Predictions of a model fitted to DFT (not simulated directly)

Ac(100) [Fm$\bar{3}$m]/RbYS$_2$(10$\bar{1}$4) [R$\bar{3}$m]
functional: ML-r²SCAN+rVV10 with HSE06 band edges
remark: this method failed a lab check
electron injection barrier: 0.26 eV

Cu(100) [Fm$\bar{3}$m]/PoO$_2$(111) [Fm$\bar{3}$m]
functional: ML-r²SCAN+rVV10 with HSE06 band edges
remark: this method failed a lab check
electron injection barrier: -0.26 eV

RhSi(100) [P2$_1$3]/RbYS$_2$(10$\bar{1}$4) [R$\bar{3}$m]
functional: ML-r²SCAN+rVV10 with HSE06 band edges
remark: this method failed a lab check
electron injection barrier: 1.17 eV

Ir$_4$Si$_5$(100) [P2$_1$/m]/Ca$_2$V$_2$O$_7$(101) [P$\bar{1}$], fit 2
functional: ML-r²SCAN+rVV10 with HSE06 band edges
remark: this method failed a lab check
electron injection barrier: 0.63 eV

TaMoN(001) [P4/nmm]/SrZrO$_3$(010) [Pnma]
functional: ML-r²SCAN+rVV10 with HSE06 band edges
remark: this method failed a lab check
electron injection barrier: 0.87 eV

Ni$_3$Sn$_4$(001) [C2/m]/Ga$_2$O$_3$(01$\bar{1}$2) [R$\bar{3}$c]
functional: ML-r²SCAN+rVV10 with HSE06 band edges
remark: this method failed a lab check
electron injection barrier: 1.01 eV

Hf$_3$Si$_2$(110) [P4/mbm]/BAs(100) [F$\bar{4}$3m]
functional: ML-r²SCAN+rVV10 with HSE06 band edges
remark: this method failed a lab check
electron injection barrier: 1.18 eV

NbP(101) [I4$_1$md]/SrCN$_2$(01$\bar{1}$2) [R$\bar{3}$m], fit 2
functional: ML-r²SCAN+rVV10 with HSE06 band edges
remark: this method failed a lab check
electron injection barrier: 1.73 eV

CuAu$_3$(110) [Pm$\bar{3}$m]/Cu$_2$O(110) [Pn$\bar{3}$m]
functional: ML-r²SCAN+rVV10 with HSE06 band edges
remark: this method failed a lab check
electron injection barrier: 1.02 eV

TiSi$_2$(010) [Cmcm]/KDyS$_2$(10$\bar{1}$4) [R$\bar{3}$m]
functional: ML-r²SCAN+rVV10 with HSE06 band edges
remark: this method failed a lab check; 4f levels left out
electron injection barrier: 0.71 eV

TiSb$_2$(101) [I4/mcm]/BaTiO$_3$(210) [P4mm]
functional: ML-r²SCAN+rVV10 with HSE06 band edges
remark: this method failed a lab check
electron injection barrier: 0.07 eV

FeB(001) [Pnma]/InGaZnO$_4$(11$\bar{2}$0) [R3m]
functional: ML-r²SCAN+rVV10 with HSE06 band edges
remark: this method failed a lab check
electron injection barrier: 0.12 eV